{"compound": "Ta3N5", "space_group": "Cmcm", "system": "S on N's site", "method": "ML-HSE06", "remark": "further charges may be stable", "transition level above valence band (+1/0) [eV]": 2.27}
{"compound": "Al24K7NaP28Sb4Sn8", "space_group": "No. 164", "system": "P vacancy defect (VP)", "method": "ML-r2SCAN+rVV10 with HSE06 band edges", "remark": "further charges may be stable", "transition level above valence band (+1/0) [eV]": 0.52}
{"compound": "CuIn3P2Te2", "space_group": "No. 115", "system": "substitutional Mg on the Cu site (MgCu)", "method": "ML-r2SCAN+rVV10 with HSE06 band edges", "remark": "further charges may be stable", "transition level above valence band (+1/0) [eV]": 0.80}
{"compound": "CaO5Sr4", "space_group": "No. 87", "system": "substitutional La on the Sr site (LaSr)", "method": "ML-HSE06", "remark": "further charges may be stable", "transition level above valence band (+1/0) [eV]": 4.94}
{"compound": "zinc orthostannate", "space_group": "No. 74", "system": "O self-interstitial (O(i))", "method": "ML-HSE06", "remark": "further charges may be stable", "transition level above valence band (+1/0) [eV]": 0.84}
{"compound": "GdP2S6", "space_group": "P42/m", "system": "F on S's site", "method": "ML-HSE06", "remark": "further charges may be stable", "transition level above valence band (+1/0) [eV]": 1.51}
{"compound": "HfIn2O5", "space_group": "No. 62", "system": "H interstitial (H(i))", "method": "ML-r2SCAN with HSE06 band edges", "remark": "further charges may be stable", "transition level above valence band (+1/0) [eV]": 3.37}
{"compound": "Ba5O6Ra", "space_group": "No. 12", "system": "substitutional As on the O site (AsO)", "method": "ML-r2SCAN with HSE06 band edges", "remark": "further charges may be stable", "transition level above valence band (+1/0) [eV]": 1.65}
{"compound": "Al3GaN4", "space_group": "No. 8", "system": "substitutional Cr on the Ga site (CrGa)", "method": "ML-r2SCAN with HSE06 band edges", "remark": "further charges may be stable", "transition level above valence band (+1/0) [eV]": 2.89}
{"compound": "BaN5P3Se2Sr", "space_group": "No. 14", "system": "N vacancy defect (VN)", "method": "ML-r2SCAN with HSE06 band edges", "remark": "further charges may be stable", "transition level above valence band (+1/0) [eV]": 1.94}
{"compound": "BaO10Sc2Si3", "space_group": "No. 11", "system": "substitutional K on the Ba site (KBa)", "method": "ML-DD-RSH-CAM", "remark": "further charges may be stable", "transition level above valence band (+1/0) [eV]": 0.98}
{"compound": "strontium selenide", "space_group": "No. 225", "system": "substitutional N on the Se site (NSe)", "method": "ML-HSE06", "remark": "further charges may be stable", "transition level above valence band (+1/0) [eV]": 0.62}
{"compound": "rocksaline MgMoN2", "system": "substitutional Al on the Mg site (AlMg)", "method": "ML-r2SCAN with HSE06 band edges", "remark": "further charges may be stable", "transition level above valence band (+1/0) [eV]": 1.13}
{"compound": "As4BeGe2Zn", "space_group": "No. 82", "system": "As vacancy defect (VAs)", "method": "ML-r2SCAN with HSE06 band edges", "remark": "further charges may be stable", "transition level above valence band (+1/0) [eV]": 0.10}
{"compound": "La2ZrS5", "space_group": "Pnma", "system": "interstitial S", "method": "ML-r2SCAN+rVV10 with HSE06 band edges", "remark": "further charges may be stable", "transition level above valence band (+1/0) [eV]": 0.43}
{"compound": "As2MgSn", "space_group": "No. 122", "system": "substitutional Fe on the Sn site (FeSn)", "method": "ML-DD-RSH-CAM", "remark": "further charges may be stable", "transition level above valence band (+1/0) [eV]": 0.01}
{"compound": "RbOH·H2O", "space_group": "Cmc21", "system": "La on Rb's site", "method": "ML-r2SCAN with HSE06 band edges", "remark": "further charges may be stable", "transition level above valence band (+1/0) [eV]": 5.64}
{"compound": "magnesium metatitanate", "space_group": "No. 148", "system": "Ti on the Mg site (TiMg)", "method": "ML-r2SCAN with HSE06 band edges", "remark": "further charges may be stable", "transition level above valence band (+1/0) [eV]": 4.42}
{"compound": "Ba2Ga2MgP4", "space_group": "No. 12", "system": "substitutional Al on the Mg site (AlMg)", "method": "ML-r2SCAN with HSE06 band edges", "remark": "further charges may be stable", "transition level above valence band (+1/0) [eV]": 0.89}
{"compound": "CdCu2MgO4", "space_group": "No. 2", "system": "Li interstitial (Li(i))", "method": "ML-r2SCAN with HSE06 band edges", "remark": "further charges may be stable", "transition level above valence band (+1/0) [eV]": 2.20}
{"compound": "AlSbTeZn", "space_group": "No. 31", "system": "Al on the Zn site (AlZn)", "method": "ML-DD-RSH-CAM", "remark": "further charges may be stable", "transition level above valence band (+1/0) [eV]": 1.99}
{"compound": "SSe4Zn5", "space_group": "No. 160", "system": "substitutional N on the S site (NS)", "method": "ML-HSE06", "remark": "further charges may be stable", "transition level above valence band (+1/0) [eV]": 0.01}
{"compound": "SrMg2Te3", "space_group": "P-3m1", "system": "Te vacancy", "method": "ML-r2SCAN with HSE06 band edges", "remark": "further charges may be stable", "transition level above valence band (+1/0) [eV]": 1.66}
{"compound": "Ag2S3", "space_group": "Cc", "system": "interstitial Ag", "method": "ML-DD-RSH-CAM", "remark": "further charges may be stable", "transition level above valence band (+1/0) [eV]": 1.66}
{"compound": "BaGe2P2", "space_group": "No. 105", "system": "substitutional Se on the P site (SeP)", "method": "ML-r2SCAN with HSE06 band edges", "remark": "further charges may be stable", "transition level above valence band (+1/0) [eV]": 1.20}
{"compound": "HgNa2O2", "space_group": "No. 139", "system": "substitutional Cl on the O site (ClO)", "method": "ML-HSE06", "remark": "further charges may be stable", "transition level above valence band (+1/0) [eV]": 1.86}
{"compound": "BRbSe3", "space_group": "No. 14", "system": "H interstitial (H(i))", "method": "ML-r2SCAN+rVV10 with HSE06 band edges", "remark": "further charges may be stable", "transition level above valence band (+1/0) [eV]": 0.70}
{"compound": "tellurium trioxide", "space_group": "No. 62", "system": "substitutional F on the O site (FO)", "method": "ML-r2SCAN+rVV10 with HSE06 band edges", "remark": "further charges may be stable", "transition level above valence band (+1/0) [eV]": 2.76}
{"compound": "BaRb3Sb4YZr", "space_group": "No. 1", "system": "substitutional Te on the Sb site (TeSb)", "method": "ML-DD-RSH-CAM", "remark": "further charges may be stable", "transition level above valence band (+1/0) [eV]": 1.38}
{"compound": "B2BiO6Yb", "space_group": "No. 148", "system": "O self-interstitial (O(i))", "method": "ML-r2SCAN with HSE06 band edges", "remark": "further charges may be stable", "transition level above valence band (+1/0) [eV]": 0.50}
{"compound": "ZnMo2O7", "space_group": "P21", "system": "Mn on Zn's site", "method": "ML-DD-RSH-CAM", "remark": "further charges may be stable", "transition level above valence band (+1/0) [eV]": 3.61}
{"compound": "HgMg3S4", "space_group": "No. 215", "system": "S on the Hg site (SHg)", "method": "ML-r2SCAN+rVV10 with HSE06 band edges", "remark": "further charges may be stable", "transition level above valence band (+1/0) [eV]": 0.99}